Calculated results with some random noise added

Crystal	Symmetry	Case	Functional	Result
zincblende SiC	-	B substitutional on C paired with an interstitial H atom (B_C–H_i)	approximate hybrid DFT (HSE06)	pairing energy for B_C⁰ + H_i⁺ → (B_C-H_i)⁺ (positive means attraction) 0.66 eV
monoclinic HfO2	P21/c	C on O's site next to Ti on Hf's site	approximate hybrid DFT (HSE06)	(4+/2+) transition level below the conduction band 3.82 eV
c-Si	-	substitutional Ga paired with an interstitial Fe atom (Ga_Si–Fe_i)	approximate hybrid DFT (HSE06)	(+/0) donor level above the valence band -0.04 eV